Estimates, from a fitted model

Zr1.12Ir0.9506Co0.0294Sb0.9 is known to have a room-temperature ML-estimated shear sound velocity of 2.8 km/s.